ML-r²SCAN gives amorphous aluminum scandium oxynitride (Al<sub>0.88</sub>Sc<sub>0.12</sub>O<sub>0.797</sub>N<sub>0.468</sub>) (remark: a learned potential made the glass) an E<sub>form</sub> of -2.4 eV per atom.
ML-r2SCAN+rVV10 gives the Pt<sub>5</sub>AlI<sub>2</sub> bilayer (remark: this method failed a lab check) a work of adhesion (W<sub>ad</sub>) of 0.40 J/m².
ML-r²SCAN gives Ti<sub>6</sub>Mo<sub>5</sub>Ta(100) surface in No. 71 an E<sub>vac</sub> − E<sub>F</sub> of 4.5 eV.
ML-HSE06+D3 predicts that (PH<sub>3</sub>NH<sub>3</sub>)<sub>2</sub>HgBr<sub>4</sub> in No. 64 has a predicted band gap of 3.1 eV.
ML-HSE06 gives Sr<sub>3</sub>P<sub>6</sub>O<sub>6</sub>N<sub>8</sub> in No. 147 an optical permittivity ε<sub>opt</sub> of 3.4.
ML-r2SCAN+rVV10 gives Sc<sub>2</sub>ZrSe<sub>5</sub> in No. 62 (temp. 300 K) a κ<sub>lat</sub> without phonon-isotope scattering of 2.1 W m-1 K-1.
ML-r2SCAN+rVV10 predicts that a-Nb<sub>0.54</sub>Bi<sub>0.38</sub>Hf<sub>0.08</sub>O<sub>2.08</sub> (remark: a learned potential made the glass) has a Young's modulus of 65 GPa.
ML-r²SCAN gives Rb<sub>2</sub>Y<sub>2</sub>Al<sub>2</sub>OS<sub>6</sub> in No. 162 a compression modulus of 43 GPa.
ML-optB86b-vdW gives Li<sub>8</sub>CaCu<sub>2</sub>I<sub>12</sub> in No. 12 a formation energy of -1.1 eV per atom.
ML-r2SCAN+rVV10 gives AgCuInGaS<sub>4</sub> in No. 82 an effective mass of electrons of 0.16 mₑ.
ML-r2SCAN+rVV10 predicts that Na<sub>2</sub>ZrSe<sub>2</sub>S(10-1) surface in No. 12 has a VBM depth below vacuum of 5.5 eV.
ML-HSE06 gives P on O's site in AlZnPO in R-3m (remark: further charges may be stable) a transition level ε(0/-) measured from the VBM of 0.1 eV.
ML-r²SCAN gives Mn in Pt at 850 K a Gibbs free energy of grain boundary segregation of 0.1 eV.
ML-r2SCAN+rVV10 predicts that the CdCl<sub>2</sub> bilayer (space group No. 164) (remark: this method failed a lab check) has a work of adhesion (W<sub>ad</sub>) of 0.18 J/m².
ML-r²SCAN gives a dilute Mo solute in Au in Fm-3m an impurity solution energy relative to its pure element of 1.4 eV.
an ML model of the study of a defect (r2SCAN, against HSE06's band edges) gives S at an interstitial site (S<sub>i</sub>) in BiNbO<sub>4</sub> in No. 52 (remark: further charges may be stable) an E<sub>form</sub> (mid-gap Fermi level, growth conditions favoring the defect) of 1.8 eV.